Surrogate-model predictions

We ran estimated r2SCAN meta-GGA on vanadium diffusing interstitially in O2Zr (space group No. 14) (monoclinic, net charge +5) and found that its migration barrier is 1.96 eV.